PrAlPRhS7 (I-4, no. 82), calculated at 300 K by ML-DFT-r2SCAN -> monoisotopic lattice thermal conductivity 2.0 W/mK
Al3SbP2 (R3, no. 146), temperature: 300 by ML-r2SCAN+rVV10 -> κL (avg., isotopically pure, 300 K, r2SCAN-BTE) 32 W/mK
BaRbSb (P4/nmm, no. 129), calculated at 300 K by ML-r2SCAN+rVV10 -> monoisotopic lattice thermal conductivity 0.8 W/mK
SnTl2TeO8 (Cmmm, no. 65), calculated at 300 K by ML-DFT-r2SCAN -> monoisotopic lattice thermal conductivity 9 W/mK
TiIn2Se5 (C2/m, no. 12), calculated at 300 K by ML-DFT-r2SCAN -> monoisotopic lattice thermal conductivity 1.1 W/mK
NiBa(CO3)2 (P-1), at 300 K by ML-r2SCAN+U -> monoisotopic lattice thermal conductivity 2.1 W/mK
CdAl3Sb3As2 (P63, no. 173), temperature: 300 by ML-r2SCAN+rVV10 -> κL (avg., isotopically pure, 300 K, r2SCAN-BTE) 5 W/mK
MoZr3N6 (Cmc21, no. 36) by ML-DFT-r2SCAN -> κL (avg., isotopically pure, 300 K, r2SCAN-BTE) 7 W/mK